Estimates for ideal, clean interfaces

Pt2Si(112) with a MoP2(111) overlayer / surrogate r2SCAN+rVV10 / interface separation energy: 2.4 J/m²
MnPt(001) with a Tc(0001) overlayer / surrogate r2SCAN+rVV10 / interface separation energy: 4.5 J/m²